formula & symmetry & functional & static ε$_{r}$ \\
\hline
Hf$_{5}$Zr$_{5}$Zn$_{2}$O$_{22}$ (hafnium zirconium zinc oxide) & P-1, no. 2 & ML-DFT-r2SCAN & 23.6 \\
CdCa$_{2}$S$_{3}$ (cadmium calcium sulfide) & Cc, no. 9 & ML-DFT-r2SCAN & 7.6 \\
Cs$_{4}$MgBi$_{2}$ intermetallic & Pbca, no. 61 & ML-r2SCANh & 11.1 \\
Cd$_{4}$MnSe$_{5}$ (cadmium manganese selenide) & I-4, no. 82 & ML-r2SCAN and r2SCAN+rVV10 & 9.6 \\
SrScO(BO$_{3}$) & C2, no. 5 & ML-DFT-r2SCAN & 11.2 \\
Rb$_{2}$HgO$_{2}$ (rubidium mercury oxide) & P4$_{3}$2$_{1}$2, no. 96 & ML-HSEsol & 6.45 \\
Sr7RaPt2O12 & R32 & ML-DFT-r2SCAN & 14.6 \\
Si$_{40}$C$_{39}$ & I-4, no. 82 & ML-DFT-r2SCAN & 9.9 \\
HgCl$_{2}$ (mercury chloride) & P-3m1, no. 164 & ML-r2SCAN and r2SCAN+rVV10 & 9.9 \\
Y$_{4}$SiO$_{8}$ & C2/m, no. 12 & ML-DFT-r2SCAN & 15.2 \\
ScGa$_{3}$B$_{4}$O$_{12}$ & C2/m, no. 12 & ML-DFT-HSE06 & 11.1 \\
BaNaHg$_{4}$Pb$_{2}$F$_{15}$ & P3m1, no. 156 & ML-DFT-r2SCAN & 19.3 \\
AgMg$_{8}$Al$_{15}$O$_{32}$ (silver magnesium aluminum oxide) & R-3m, no. 166 & ML-DFT-r2SCAN & 9.5 \\
Li$_{2}$GeS$_{3}$ & C2, no. 5 & ML-r2SCAN and HSE06 & 7.4 \\
HLa$_{4}$TlO$_{8}$ & P-1, no. 2 & ML-DFT-r2SCAN & 20.8 \\
Cs$_{2}$O$_{2}$ (cesium oxide) & Immm, no. 71 & ML-r2SCAN and r2SCAN+rVV10 & 7.3 \\
TaO(YO$_{3}$) & P2$_{1}$2$_{1}$2$_{1}$, no. 19 & ML-r2SCAN+D4 & 21.0 \\
Te5O7 & Cm & ML-PBEsol+U & 28.9 \\
SrIrSbO$_{6}$ & P-31c, no. 163 & ML-DFT-r2SCAN & 12.5 \\
RbAsS2 & P63/mmc & ML-r2SCAN and r2SCAN+rVV10 & 11.2 \\
Ca$_{2}$TaWO$_{6}$ (calcium tantalum tungsten oxide) & R3, no. 146 & ML-DFT-r2SCAN & 20.0 \\
Ba$_{3}$SnS$_{5}$ (barium tin sulfide) & P4/ncc, no. 130 & ML-DFT-r2SCAN & 14.8 \\
SrZnNF & P4/nmm, no. 129 & ML-DFT-r2SCAN & 15.7 \\
Hf$_{2}$O(PO$_{4}$)$_{2}$ & C2/m, no. 12 & ML-DFT-r2SCAN & 8.9 \\
La2WO6 & C2/c & ML-r2SCAN+U & 19.6 \\
Ga4Ti3O12 & R-3 & ML-DFT-PBEsol & 42.9 \\
BiCoF$_{6}$ (bismuth cobalt fluoride) & P-1, no. 2 & ML-r2SCAN+U and HSE06 & 14.1 \\
Ag$_{2}$SnTe$_{2}$Se & Cmc2$_{1}$, no. 36 & ML-r2SCAN and r2SCAN+rVV10 & 15.1 \\
Nb$_{2}$CoNiO$_{8}$ (niobium cobalt nickel oxide) & Pnma, no. 62 & ML-PBEsol+U & 32.1 \\
CaSiSeO$_{6}$ & P-31c, no. 163 & ML-r2SCAN and HSE06 & 9.0 \\
Ge$_{4}$H$_{4}$Li$_{2}$O$_{6}$ & Pbca, no. 61 & ML-r2SCAN and r2SCAN+rVV10 & 5.38 \\
ordered Sc$_{2}$Se$_{1.5}$S$_{1.5}$ & P-1, no. 2 & ML-DFT-r2SCAN & 21.1 \\